{"compound": "Ti2O3(SO4)", "space_group": "P2/c", "system": "(121) surface, from the bulk band edges", "method": "ML-r2SCAN+rVV10", "ionization potential [eV]": 8.57}
{"compound": "Ti(IO3)4", "space_group": "#2", "system": "(010) face, from the bulk band edges", "method": "ML-DFT-HSE06", "ionization potential [eV]": 8.62}
{"compound": "Mn4SnH2Si4B2O18", "space_group": "P-1", "system": "(01-1) surface, from the bulk band edges", "method": "ML-DFT-HSE06", "ionization potential [eV]": 7.21}
{"compound": "Sr4N2S", "space_group": "#63", "system": "(001) face, from the bulk band edges", "method": "ML-DFT-HSE06", "ionization potential [eV]": 2.52}
{"compound": "KNdS2", "space_group": "R-3m", "system": "(01-15) surface, from the bulk band edges", "method": "ML-DFT-r2SCAN", "remark": "4f levels left out", "ionization potential [eV]": 5.06}
{"compound": "Ra4NiO6", "space_group": "#167", "system": "(10-11) face, from the bulk band edges", "method": "ML-r2SCAN+U", "ionization potential [eV]": 3.46}
{"compound": "BaSb2P2O11", "space_group": "#166", "system": "(10-14) face, from the bulk band edges", "method": "ML-DFT-r2SCAN", "ionization potential [eV]": 8.08}
{"compound": "KCaNpBr6", "space_group": "#163", "system": "(10-10) face, from the bulk band edges", "method": "ML-r2SCAN+rVV10", "ionization potential [eV]": 5.46}
{"compound": "CaP2O6", "space_group": "C2/c", "system": "(010) surface, from the bulk band edges", "method": "ML-DFT-HSE06", "ionization potential [eV]": 10.48}
{"compound": "Ga4C3", "space_group": "#166", "system": "(10-17) face, from the bulk band edges", "method": "ML-DFT-r2SCAN", "ionization potential [eV]": 4.28}
{"compound": "ZrPO4", "space_group": "#13", "system": "(010) face, from the bulk band edges", "method": "ML-DFT-HSE06", "ionization potential [eV]": 7.43}
{"compound": "SbMoO4", "space_group": "#65", "system": "(010) face, from the bulk band edges", "method": "ML-r2SCAN+U", "ionization potential [eV]": 5.78}
{"compound": "MgZn2Se2S", "space_group": "Cmc21", "system": "(130) surface, from the bulk band edges", "method": "ML-DFT-r2SCAN", "ionization potential [eV]": 6.28}
{"compound": "NaLuTe2", "space_group": "#166", "system": "(10-14) face, from the bulk band edges", "method": "ML-DFT-r2SCAN", "ionization potential [eV]": 4.90}
{"compound": "PH2F3", "space_group": "#44", "system": "(010) face, from the bulk band edges", "method": "ML-r2SCAN+rVV10", "ionization potential [eV]": 8.35}
{"compound": "CsNaBaP2S7", "space_group": "P21/c", "system": "(001) surface, from the bulk band edges", "method": "ML-DFT-HSE06", "ionization potential [eV]": 5.75}